Rough figures, taken from calculations and perturbed at random

At the approximate HSE06 level, substitutional nitrogen on the oxygen sublattice next to niobium at a zirconium site in m-ZrO2 shows a fixed-charge binding energy (q = -2) of -0.46 eV. At the approximate HSE06 level, a nearest-neighbor pair of a Zn atom occupying a Ga site and C at an O site in β-Ga2O3 (space group C2/m) (remark: the host may rearrange around C_O–Zn_Ga(+5); C_O–Zn_Ga(+5) may not be converged) shows a transition level above valence band (+5/+3) of 1.62 eV. At the approximate HSE06 level, a nearest-neighbor pair of a vacancy on the O site and Al substituting for Si in α-quartz SiO2 shows a pair binding energy at total charge -1 of -0.22 eV. At the approximate HSE06 level, a complex of calcium replacing a hafnium atom and a fluorine interstitial in monoclinic HfO2 (remark: Ca_Hf–F_i(-1) can rearrange into a lower defect; the host may rearrange around Ca_Hf–F_i(-1); Ca_Hf–F_i can rearrange into a lower defect; the host may rearrange around Ca_Hf(0); the host may rearrange around F_i(0); F_i can rearrange into a lower defect) shows a neutral complex dissociation energy of 0.83 eV.